{"compound": "cubic Mn3Au5", "space_group": "Fd-3m, No. 227", "method": "ML-PBEsol, from the Fermi surface", "mean plasma frequency [eV]": 4.85}